Estimated by a model fitted to DFT

ML-r²SCAN+rVV10 gives Fd-3m Ge (100) with a P2_12_12_1 KAs (001) overlayer a work of separation of 0.7 J/m². ML-r²SCAN+rVV10 gives P6_3/mmc PtSb (10-10) with a Fd-3m LaRu2 (100) overlayer a work of separation of 2.6 J/m².